Surrogate-model predictions for materials that may not exist:

[ML-HSE06] orthorhombic ZnS3 (Cmcm, no. 63): estimated E_gap = 1.29 eV
[ML-HSE06] C24H12N2S2 (P-1): estimated E_gap = 1.44 eV
[ML-HSE06+D3] rhombohedral PbGe11S24 (R-3, no. 148): estimated E_gap = 1.84 eV
[ML-HSE06+D3] NbW2TcS8 (Cmcm): estimated E_gap = 1.06 eV
[ML-HSE06] cubic Cr5CuS8 (F-43m, no. 216): estimated E_gap = 0.00 eV
[ML-HSE06] monoclinic Hg7Mg28Y2Te3S35 (P21/m, no. 11): estimated E_gap = 1.98 eV
[ML-HSE06] monoclinic FeCoSr3O5 (Cm, no. 8): estimated E_gap = 2.30 eV
[ML-HSE06] rhombohedral Tl3Nd3Cs2Se4S7 (R3m, no. 160) (remark: 4f levels left out): estimated E_gap = 1.35 eV
[ML-HSE06] La10Cd3Hg9Se26 (I-42m): estimated E_gap = 1.12 eV
[ML-HSE06] cubic Ir2BeSe4 (Fd-3m, no. 227): estimated E_gap = 1.64 eV
[ML-HSE06] C12H13B2N (P-1): estimated E_gap = 3.75 eV
[ML-HSE06+D3] PtGe2S6 (P-31m): estimated E_gap = 1.88 eV
[ML-HSE06] tetragonal Al4Si7Ge3Pb6O38 (I-4, no. 82): estimated E_gap = 2.59 eV
[ML-HSE06] monoclinic W2ScLiO4Cl8 (C2, no. 5): estimated E_gap = 3.58 eV
[ML-HSE06] La2CoGe2BRh4 (Cm): estimated E_gap = 0.00 eV
[ML-HSE06] orthorhombic Sn2Ga23As23 (Pmm2, no. 25): estimated E_gap = 0.42 eV